Mo2O11PbS2 (space group C2/m) / ML-r2SCAN+rVV10 shifted to the HSE06 gap / efficiency of an ideal solar cell 0.5 μm thick by direct absorption 4.0 %
ILiRb2Te (space group Pmma) / ML-r2SCAN+rVV10 shifted to the HSE06 gap / efficiency of an ideal solar cell 0.5 μm thick by direct absorption 2.0 %
Sr4Li12Hf3ZrN12 (space group P-1) / ML-r2SCAN shifted to the HSE06 gap / efficiency of an ideal solar cell 0.5 μm thick by direct absorption 1.2 %
Na6CrF12 (sodium chromium fluoride) (space group P-1) / ML-r2SCAN shifted to the HSE06 gap / efficiency of an ideal solar cell 0.5 μm thick by direct absorption 20.5 %
Bi25InO39 (bismuth indium oxide) (space group P1) / ML-r2SCAN shifted to the HSE06 gap / efficiency of an ideal solar cell 0.5 μm thick by direct absorption 0.8 %
C7H13ClOPdS (space group P-1) / ML-r2SCAN+rVV10 shifted to the HSE06 gap / efficiency of an ideal solar cell 0.5 μm thick by direct absorption 0.7 %
CsO8S2Sm (space group P21/m) / ML-r2SCAN shifted to the HSE06 gap / efficiency of an ideal solar cell 0.5 μm thick by direct absorption 0.0 %
SrAlPO (space group P63mc) / ML-r2SCAN shifted to the HSE06 gap / efficiency of an ideal solar cell 0.5 μm thick by direct absorption 0.5 %